Machine-learning estimates, not calculations

Within ML-predicted r²SCAN+rVV10, As(0001) (R$\bar{3}$m) with a Mn$_{2}$Au(001) (I4/mmm) overlayer is found to have a W$_{sep}$ of 2.24 J/m^2.

Pt(110) (Fm$\bar{3}$m) with a Ni$_{3}$S$_{2}$(01$\bar{1}$2) (R32) overlayer was studied in ML-predicted r²SCAN+rVV10, where its W$_{sep}$ equals 4.17 J/m^2.

SrTiO$_{3}$(100) (Pm$\bar{3}$m) with a Cu$_{3}$NbSe$_{4}$(100) (P$\bar{4}$3m) overlayer was studied in ML-predicted r²SCAN+rVV10, where its W$_{sep}$ equals 0.99 J/m^2.

Within ML-predicted r²SCAN+rVV10, P6/mmm HfB2(10-11) on Pnnm FeSe2(001) (remark: this method failed a lab check: work of separation) is found to have a W$_{sep}$ of 2.2 J/m^2.

Cu$_{2}$ZnSnS$_{4}$(100) (I$\bar{4}$) with a TaN(10$\bar{1}$0) (P$\bar{6}$m2) overlayer was studied in ML-predicted r²SCAN+rVV10 (remark: this method failed a lab check: work of separation), where its W$_{sep}$ equals 0.62 J/m^2.

Within ML-predicted r²SCAN+rVV10, SnSe$_{2}$(0001) (P$\bar{3}$m1) with a ThRh$_{3}$(111) (Pm$\bar{3}$m) overlayer (remark: this method failed a lab check: work of separation) is found to have a W$_{sep}$ of 2.36 J/m^2.

Within ML-predicted r²SCAN+rVV10, AlB$_{2}$(0001) (P6/mmm) with a Ni(100) (Fm$\bar{3}$m) overlayer is found to have a W$_{sep}$ of 5.22 J/m^2.

Within ML-predicted r²SCAN+rVV10, MoP$_{2}$(010) (Cmc2$_{1}$) with a Pd$_{3}$Te$_{2}$(021) (Cmcm) overlayer is found to have a W$_{sep}$ of 1.73 J/m^2.

Within ML-predicted r²SCAN+rVV10, Pm-3m HoMg(110) on P4/nmm SrTiN2(001) (remark: this method failed a lab check: work of separation) is found to have a W$_{sep}$ of 1.3 J/m^2.

TbZn(110) (Pm$\bar{3}$m) with a Nb$_{3}$Ge(100) (Pm$\bar{3}$n) overlayer was studied in ML-predicted r²SCAN+rVV10, where its W$_{sep}$ equals 3.12 J/m^2.

Ti$_{6}$O(0001) (P$\bar{3}$1c) with a ThRh$_{3}$(111) (Pm$\bar{3}$m) overlayer was studied in ML-predicted r²SCAN+rVV10, where its W$_{sep}$ equals 5.08 J/m^2.

Cu$_{3}$TaS$_{4}$(100) (P$\bar{4}$3m) with a SrN$_{2}$O$_{6}$(100) (Pa$\bar{3}$) overlayer was studied in ML-predicted r²SCAN+rVV10, where its W$_{sep}$ equals 0.43 J/m^2.

Gd$_{3}$BiO$_{3}$(100) (C2/m) with a NaBr(100) (Fm$\bar{3}$m) overlayer was studied in ML-predicted r²SCAN+rVV10, where its W$_{sep}$ equals 0.36 J/m^2.

InP(110) (F$\bar{4}$3m) with a Ca$_{4}$As$_{2}$O(001) (I4/mmm) overlayer was studied in ML-predicted r²SCAN+rVV10, where its W$_{sep}$ equals 0.63 J/m^2.

Within ML-predicted r²SCAN+rVV10, Ta(100) (Im$\bar{3}$m) with a NbTe$_{2}$(10$\bar{1}$) (C2/m) overlayer is found to have a W$_{sep}$ of 2.11 J/m^2.

Cu$_{3}$VS$_{4}$(110) (P$\bar{4}$3m) with an YNiBi(110) (F$\bar{4}$3m) overlayer was studied in ML-predicted r²SCAN+rVV10, where its W$_{sep}$ equals 1.49 J/m^2.

Within ML-predicted r²SCAN+rVV10, MnSe(100) (Fm$\bar{3}$m) with an Ag$_{2}$ZnSnS$_{4}$(001) (I$\bar{4}$2m) overlayer is found to have a W$_{sep}$ of 0.77 J/m^2.

Within ML-predicted r²SCAN+rVV10, RbMnF$_{3}$(100) (Pm$\bar{3}$m) with a LaN(100) (Fm$\bar{3}$m) overlayer is found to have a W$_{sep}$ of 1.47 J/m^2.

GaAs(110) (F$\bar{4}$3m) with a Ti$_{3}$Se$_{4}$(10$\bar{1}$0) (P6$_{3}$/m) overlayer was studied in ML-predicted r²SCAN+rVV10 (remark: this method failed a lab check: work of separation), where its W$_{sep}$ equals 1.01 J/m^2.

YbHg(100) (Pm$\bar{3}$m) with a TiSi(110) (Pnma) overlayer was studied in ML-predicted r²SCAN+rVV10, where its W$_{sep}$ equals 2.19 J/m^2.

CdF$_{2}$(111) (Fm$\bar{3}$m) with an AuSn$_{4}$(001) (Ccce) overlayer was studied in ML-predicted r²SCAN+rVV10 (remark: this method failed a lab check: work of separation), where its W$_{sep}$ equals 0.41 J/m^2.

Within ML-predicted r²SCAN+rVV10, Tm(10$\bar{1}$0) (P6$_{3}$/mmc) with a TaMoN(001) (P4/nmm) overlayer is found to have a W$_{sep}$ of 2.51 J/m^2.

Within ML-predicted r²SCAN+rVV10, Se(10$\bar{1}$0) (P3$_{1}$21) with a Pd$_{4}$S(100) (P$\bar{4}$2$_{1}$c) overlayer (remark: this method failed a lab check: work of separation) is found to have a W$_{sep}$ of 1.99 J/m^2.

Within ML-predicted r²SCAN+rVV10, Im-3m Ir3Ge7(100) on I4/mmm MoSi2(001) is found to have a W$_{sep}$ of 2.33 J/m^2.